Estimates, from a fitted model

# ML-estimated thermal conductivity [W/(m K)]; ML-estimated volume per atom [Å³]; ML-estimated Debye temperature [K]; ML-estimated highest phonon frequency [cm⁻¹]
TlGa$_2$AgSe$_4$ [I$\bar{4}$2d]: 0.51 25.7 180 257
TmSbPd: 3.04 22.5 270 174
KAg$_5$Te$_3$: 0.210 26.1 140 169
Ge0.1P0.9: 5.6 20.6 340 511
Al$_3$Se$_4$ [Cmmm]: 2.62 23.6 270 422
Mg$_2$Ge$_{0.73}$Si$_{0.27}$: 3.90 21.6 500 277
GeCd2Pb2: 16.3 25.8 120 144
Be(GaTe$_2$)$_2$: 4.56 28.3 230 431